Estimates, from a fitted model

compound | ML-estimated Young's modulus [GPa]
Zr$_{0.8319}$Cr$_{0.112}$Sn$_{0.0531}$O$_{0.0018}$: 110
LiBa$_{2}$ReSb$_{4}$: 52
NbCo: 230
Hf$_{0.66}$Mo$_{0.34}$C: 460
SrCa$_{3}$Si$_{1.4}$Ge$_{0.6}$: 59
Ga$_{6}$P: 90
NbCoCu: 210
TiSbRh: 150
Hf0.04Nb0.96N0.98 (space group Fm-3m): 390
TmCuGe$_{0.3}$As$_{0.7}$: 150
Co$_{3}$SbN: 190
Mg3Sb1.5Bi0.4655K0.0245Te0.01: 38
Nd$_{1.94}$Gd$_{0.06}$Ti$_{2}$O$_{7}$: 230
Er2Ni1.78In0.9Mg0.1: 100
Dy3SbO7 (space group Fm-3m): 220
Ta0.5Nb0.5C0.94 (space group Fm-3m): 490